Compound; Space group; Method; High-frequency dielectric constant ε_∞
InAlS3; No. 11; ML-r2SCAN and r2SCAN+rVV10; 5.61
Sr4TbO(BO3)3; No. 8; ML-HSE06 hybrid DFT; 2.87
ZnC3NH4I; No. 2; ML-HSE06 hybrid DFT; 3.13
Ca6Zn5Hg9Te5S15; No. 160; ML-HSE06 hybrid DFT; 6.47
Ba3SrCa2Y6S15; No. 63; ML-r2SCAN meta-GGA; 5.27
CuMnO2; C2/m; ML-HSE06, on the structure from r2SCAN+U; 5.73
Rb2AgAsS4; No. 2; ML-r2SCAN meta-GGA; 4.20
Ra2Cu(BO3)2; C2/m; ML-r2SCAN0; 3.07